Surrogate-model predictions for known or invented materials (not simulated directly):

In2Te5(3 1 0) (space group #87) by ML-r2SCAN+rVV10 -> VBM depth below vacuum 5.52 eV
Cd3Bi2O6(1 1 0) (space group #55) by ML-DFT (r2SCAN) -> VBM depth below vacuum 5.48 eV
SbPO5 (space group P212121), (001) surface by ML-r2SCAN+rVV10 -> VBM depth below vacuum 8.87 eV
CdHfN2(1 0 0) (space group #141) by ML-DFT (r2SCAN) -> VBM depth below vacuum 3.92 eV
BaBi2O4 (space group P-1), (001) surface by ML-DFT (r2SCAN) -> VBM depth below vacuum 4.74 eV
ThNI (space group Pmmn), (012) surface by ML-r2SCAN+rVV10 -> VBM depth below vacuum 5.52 eV
La2O3(01-12) (space group #167) by ML-DFT (r2SCAN) -> VBM depth below vacuum 4.11 eV
Sr(HTeO4)2(0 1 1) (space group #14) by ML-r2SCAN+U+rVV10 -> VBM depth below vacuum 7.48 eV
MgCaO2(0 1 0) (space group #26) by ML-DFT (r2SCAN) -> VBM depth below vacuum 4.99 eV
Tl2Cd2H3Br3(10-10) (space group #173) by ML-r2SCAN+D4 -> VBM depth below vacuum 6.08 eV
CuMoF6(0 1 1) (space group #2) by ML-DFT (r2SCAN) -> VBM depth below vacuum 6.92 eV
SrY2Se2S2(0 0 1) (space group #62) by ML-r2SCAN+rVV10 -> VBM depth below vacuum 5.98 eV
BaSb2Cl12(0 1 1) (space group #1) by ML-DFT (r2SCAN) -> VBM depth below vacuum 8.34 eV
Ta2SeF8(0 0 1) (space group #15) by ML-r2SCAN+rVV10 -> VBM depth below vacuum 8.28 eV
Ni4Ta2O9(0 0 1) (space group #60) by ML-r2SCAN+U -> VBM depth below vacuum 6.08 eV
RbLi6TaO6 (space group P-1), (001) surface by ML-DFT (r2SCAN) -> VBM depth below vacuum 3.18 eV